Surrogate-model predictions

ML-predicted HSE06 gives Mg on Hf's site next to interstitial O in HfO2 (Pca21) a fixed-charge binding energy for Mg_Hf(0) + O_i(0) → Mg_Hf–O_i(0) of 1.59 eV.